Estimated by a model fitted to DFT

Formula & Space group & Case & Method & Remark & Result \\
\hline
β-Ga2O3 & - & complex of the Cu_i defect and substitutional Sn on the Ga site at nearest-neighbour separation & ML-HSE06 & shallow levels aren't counted & thermodynamic +2/0 level above the valence band 3.58 eV \\
4H-SiC & P63mc & complex of a vacancy on the Si site and a K_i interstitial & ML-HSE06 & - & association energy for v_Si(-4) + K_i(+1) → v_Si–K_i(-3) 3.92 eV \\
alpha-Al2O3 & R-3c & O vacancy with the Cu_i defect as its nearest neighbour & estimated HSE06 & - & binding energy for v_O(0) + Cu_i(0) → v_O–Cu_i(0) 2.91 eV \\
rutile (TiO2) & - & substitutional Be on the Ti site next to a single O vacancy & estimated HSE06 & shallow levels aren't counted & +2/0 level relative to the VBM 0.75 eV \\
zinc-blende ZnS & - & one Cu atom in an interstitial position as a nearest neighbour of an extra Co atom between lattice sites & ML-predicted HSE06 & - & Fermi-level-dependent binding energy at the conduction band's bottom 0.67 eV \\
In2O3 & Ia-3 & Mo on In moving with a neighbouring V_In, q = 0, bixbyite & surrogate HSE06 & - & kinetic barrier to long-range diffusion 3.06 eV \\
hexagonal GeO2 & - & In_Ge-N_i complex & estimated HSE06 & - & binding energy (positive if they attract) (between neutral defects) 2.81 eV \\
ZrSiO4 & I41/amd & mobile interstitial Ca [+2], zircon-type & ML-r2SCAN & - & migration barrier 0.25 eV \\
silicon & - & Se substituting for Si directly beside the Cu_i defect & ML-predicted HSE06 & - & fixed-charge binding energy (q = 0) 0.78 eV \\
2H-AlN & - & complex of the Al vacancy and a N interstitial & estimated HSE06 & shallow levels aren't counted & 0/-1 level relative to the VBM 2.89 eV \\
HfZrO4 & Pc & complex of substitutional B on the Hf sublattice and Si replacing a Hf atom, an ordered alloy & ML-predicted HSE06 & - & complex binding energy, B_Hf(-1) + Si_Hf(-2) → B_Hf–Si_Hf(-3) 0.65 eV \\
quartz (SiO2) & P3221 & F on O's site next to interstitial Cu & surrogate HSE06 & shallow levels aren't counted & transition level above valence band (+2/0) 3.35 eV \\
monoclinic ZrO2 & - & O interstitial and the Na-on-Zr substitution side by side & ML-estimated HSE06 & - & binding energy associated with Na_Zr(-3) + O_i(-2) → Na_Zr–O_i(-5) -0.59 eV \\
diamond-cubic Ge & - & As at a site normally held by Ge paired with interstitial Li at nearest-neighbour distance & ML-estimated HSE06 & - & Fermi-level-dependent binding energy at the valence band's top -0.33 eV \\
Si2N2O & Cmc21 & C migration by the interstitial mechanism, orthorhombic, charge +2 & estimated r2SCAN & - & energy barrier for diffusion (excluding formation) 1.38 eV \\
wurtzite GaN & P63mc & 1NN complex of the C_N substitutional defect with F at a site normally held by N & ML-estimated HSE06 & - & binding energy when E_F lies at the conduction band's bottom 0.42 eV \\